Within ML-r2SCAN+rVV10, the (0001) surface of Ca4Te3S (R3m) is found to have an ionisation energy of 5.13 eV.
Within ML-r²SCAN, a neutral Fe vacancy defect (Vac$_{Fe}$) in hexagonal FeHf (P6/mmm, #191) (Fe-rich conditions) is found to have a ΔE$_f$ of 1.99 eV.
Within ML-r²SCAN, Mg2TiSiN4 (I-42d) is found to have a hole mass of 1.77 m₀.
Interstitial O in Y3IrO6 (R-3) was studied in an ML model of the study of a defect (r2SCAN, against HSE06's band edges) (remark: further charges may be stable), where its E$_f$(defect) at E$_F$ = (E$_V$ + E$_C$)/2 for the most favorable chemical potentials equals -0.37 eV.
The (01$\bar{1}$2) face of trigonal ZnGa$_2$ON$_2$ (P3m1, #156) was studied in ML-r²SCAN, where its E$_{ad}$ of Cl using r²SCAN equals -0.56 eV.
Within ML-r2SCAN+rVV10 with HSE06 band edges, cubic lanthanum oxide (110) with a cubic magnesium silicide (111) overlayer is found to have a valence band offset E$_v$(film) − E$_v$(substrate) of 3.72 eV.
BaOsSeO6 (P312) was studied in ML-r²SCAN, where its estimated VBM–CBM gap equals 0.39 eV.
face-centered cubic platinum(111)/orthorhombic platinum silicide (011) was studied in ML-r2SCAN+rVV10 (remark: this method failed a lab check), where its work of separation equals 3.72 J/m².
Ge$_{0.71}$Te$_{0.19}$Se$_{0.1}$ glass was studied in ML-r2SCAN+rVV10 (remark: a learned potential made the glass), where its E equals 49.2 GPa.
Fe incorporated on the Al sublattice (Fe$_{Al}$) in tetragonal Al$_2$SiTe (I$\bar{4}$2d, #122) was studied in an ML model of the study of a defect (r2SCAN, against HSE06's band edges) (remark: further charges may be stable), where its E$_f$(defect) at E$_F$ = (E$_V$ + E$_C$)/2 for the most favorable chemical potentials equals 2.86 eV.
KRbH2SeSO8 (P21, monoclinic) was studied in ML-HSE06, on the structure from r2SCAN, where its high-frequency dielectric constant (HSE06) equals 2.21.
orthorhombic Rb$_4$BrClF$_2$ (Imma, #74) was studied in ML-r2SCAN+rVV10, where its hole mass equals 4.0 m₀.
The (1 0 $\bar{1}$) face of monoclinic RbSrVS$_4$ (P2$_1$/m, #11) (from the bulk band edges) was studied in ML-HSE, where its ionisation energy equals 5.47 eV.
Within ML-r²SCAN, a neutral Ga vacancy defect (Vac$_{Ga}$) in hexagonal Au$_2$GaSi$_2$ (P6$_3$/mmc, #194) (Ga-rich conditions) is found to have a ΔE$_f$ of 1.38 eV.
Within ML-r²SCAN, orthorhombic Li$_2$TiS$_3$ (Fddd, #70) is found to have an average electron effective mass of 1.12 m₀.
Within ML-r2SCAN+rVV10, orthorhombic Pb$_4$GeTeS$_4$ (Pca2$_1$, #29) (T/K = 300) is found to have an isotope-pure lattice thermal conductivity (LTC) of 0.80 W m⁻¹ K⁻¹.
Within ML-r2SCAN+rVV10 with HSE06 band edges, Zn incorporated on the Al sublattice (Zn$_{Al}$) in monoclinic Ba$_2$CaAl$_2$As$_4$ (C2/m, #12) (growth conditions giving the lowest defect formation energy) (remark: further charges may be stable) is found to have a formation energy ΔE$_f$ with the Fermi level at the center of the bandgap of 0.06 eV.
monoclinic GaFeO$_2$F$_2$ (C2/m, #12) was studied in ML-r2SCAN+D4, where its shear modulus G equals 57 GPa.
MgHg2ZnTe4 (I-4) was studied in ML-r2SCAN+rVV10, where its E$_{form}$ equals -0.46 eV per atom.
The (1 0 1) face of tetragonal VFe$_3$Si$_8$ (P4/mmm, #123) was studied in ML-BEEF-vdW, on RPBE's structures, where its BEEF-vdW oxygen adsorption energy E$_{ads}$ equals -0.91 eV.
Within ML-r²SCAN, the (11$\bar{2}$4) face of hexagonal TmNb$_3$MoSe$_8$ (P6$_3$/mmc, #194) is found to have a surface energy σ of 0.81 J/m².
monoclinic CaMn$_2$(PO$_4$)$_3$ (P2/m, #10) was studied in ML-r2SCAN+U, where its E$_{form}$ equals -2.50 eV per atom.
trigonal Sc$_7$AlAs$_7$N (P$\bar{3}$m1, #164) was studied in ML-r2SCAN+rVV10, where its estimated VBM–CBM gap equals 0.00 eV.
rhombohedral AuAlSeS (R3m, #160) was studied in ML-r2SCAN+rVV10, where its shear modulus G equals 22.7 GPa.